| formula | symmetry | method | result |
|---|---|---|---|
| La<sub>7</sub>Mg<sub>2</sub>Si<sub>14</sub>Sn<sub>5</sub>Sb<sub>7</sub>(0001) slab | P-3m1 | ML-r2SCAN meta-GGA | E<sub>vac</sub> − E<sub>F</sub> 4.5 eV |
| SrInTaO<sub>5</sub> | P-1 | ML-r2SCAN meta-GGA | m<sub>e</sub>* 0.5 mₑ |
| NaLiSe | Pnma | ML-r²SCAN+rVV10 | bulk modulus K 35 GPa |
| Ca<sub>2</sub>MgSbAs | Cmc2<sub>1</sub> | ML-HSE06 hybrid DFT | ion-clamped dielectric constant 8 |